formula; space group; system; method; remark; result
a-SiO2/(Zr,Ti)O_x/a-HfO2 (Zr:Ti = 75:25 in the interlayer); -; -; ML-DFT (r2SCAN); "a learned potential made the glass; this method failed a lab check; the HfO2 is largely crystalline"; threshold shift -0.063 V
hexagonal SrAs(10-10) covered by orthorhombic zirconium disilicide (010); -; -; ML-r2SCAN+rVV10 with HSE06 band edges; this method failed a lab check; electron barrier -0.04 eV
orthorhombic strontium metatantalate (100)/cubic zirconium nitride (100); -; -; ML-r2SCAN+rVV10; this method failed a lab check; work of separation 1.48 J/m²
V3GeN; Cmcm; (130) surface; ML-DFT (PBEsol); -; work function 4.31 eV
amorphous gallium-germanium-tellurium-selenium (11 at.% Ga, 48 at.% Ge, 15 at.% Te and 26 at.% Se); -; -; an ML model of a learned potential; -; density 4.93 g/cm³
PdMoTa2; P4/mmm, tetragonal; -; ML-DFT (r2SCAN); -; predicted band gap 0.00 eV
amorphous Si14Sb8Te57Se21; -; -; an ML model of a learned potential; -; density 4.86 g/cm³
AuAgCs4As2; P21/c, monoclinic; -; ML-r2SCAN+rVV10; -; mean electron effective mass 0.46 electron masses
SnAl4Rb2Te8; C2, monoclinic; -; ML-DFT (r2SCAN); -; hole mass 1.60 m_e
BaLi2SiO4; I-42m, tetragonal; -; ML-DFT (r2SCAN); -; static dielectric constant 10.5
AlGeAsO6; Cmcm, orthorhombic; native As interstitial (As_i), growth conditions most conducive to defect formation; ML-r2SCAN+rVV10 with HSE06 band edges; further charges may be stable; formation energy with Fermi level in mid gap 5.05 eV
Mo2N on InP(110); -; -; ML-r2SCAN with HSE06 band edges; this method failed a lab check; electron barrier 0.28 eV
KSiON; Ima2, orthorhombic; Si-site vacancy (VSi); ML-r2SCAN with HSE06 band edges; further charges may be stable; transition level above valence band (0/-1) 2.59 eV
amorphous C:H (38 at.% H, mass density 1.737 g cm⁻³); -; -; ML-r2SCAN+rVV10; a learned potential made the glass; formation energy 0.17 eV/atom
NaNb3O8; P1; at 300 K; ML-DFT (r2SCAN); -; isotopically pure lattice thermal conductivity 2.96 W/(m K)
amorphous Ge8As81Te11; -; -; ML-r2SCAN+rVV10; a learned potential made the glass; density 4.96 g/cm³
interface of Al0.8125In0.1875N with Ga0.375Al0.625N grown on ZnO(0001); -; -; ML-HSE06 with spin–orbit coupling; this method failed a lab check; hole barrier from the first layer into the second -0.05 eV
Ba3As14; P21/c, monoclinic; C substitutional on As (CAs); ML-hybrid DFT (HSE06); further charges may be stable; transition level above valence band (0/-1) 0.56 eV
NpNa5O5; Pbcm, orthorhombic; (011) surface plane, from the bulk band edges; ML-hybrid DFT (HSE06); -; ionization potential 3.50 eV
PdMo3Ta4; Pmmm, orthorhombic; -; an ML model of the bands' velocities (r2SCAN, with PBEsol's spin-orbit correction); -; plasma energy in r2SCAN 4.33 eV
Al2Ca2Ba3Si2Ge2; P63/mmc, hexagonal; (10-10) surface plane; ML-DFT (r2SCAN); -; work function 2.40 eV
amorphous Si13Ge8Te68Se11; -; -; ML-r2SCAN with HSE06's shift; "a learned potential made the glass; this method failed a lab check"; predicted Tauc gap 0.76 eV
BrAgCr2O7; Pnma, orthorhombic; -; ML-DFT (r2SCAN); -; hole mass 5.3 m_e
TiZr3Am4Te14; R-3m, rhombohedral; -; ML-DFT (r2SCAN); -; formation energy -1.14 eV per atom